Estimates, from a fitted model

Columns: ML-estimated hardness [GPa]; ML-estimated bulk modulus [GPa]; ML-estimated highest optical mode frequency [meV]; ML-estimated shear modulus [GPa]; ML-estimated temperature of fusion [K]
SrLaBi2S6 (space group P21/c), 1.67, 50, 38.0, 26.4, 1333
Al₃Cr₅, 4.80, 140, 45.3, 93, 1645
Fe₀.₄AsNi₀.₆, 5.6, 130, 38.2, 63, 1139
Nd3Al5O12, 15.1, 180, 106, 102, 2121
Cu₂BiS₅, 2.16, 53, 49.0, 21.0, 845
Ta₀.₀₅V₀.₉₅C, 31.1, 290, 84.4, 205, 2998
Ti0.714Ho0.306S2 (space group P-3m1), 1.90, 47, 47.6, 28.0, 1459
HoMnSi4, 10.2, 120, 53.9, 93, 1552
Ho₃NbS₇, 4.16, 76, 51.9, 41.1, 1790
HfNb₄C₅, 22.7, 280, 80.7, 204, 3660
Al4BN5, 19.5, 220, 122, 136, 2114
CeNiO₃ (space group Pm-3m, no. 221), 8.2, 170, 72.8, 73, 1954
Fe₂MoP₄, 10.1, 180, 60.3, 121, 1556
europium digermanide (EuGe₂), 2.27, 54, 27.1, 28.4, 1318
silver metagermanate (Ag₂GeO₃), 3.07, 79, 98.3, 17.7, 1026
ZnSe₀.₇₄O₀.₂₆, 2.40, 78, 51.2, 30.8, 1577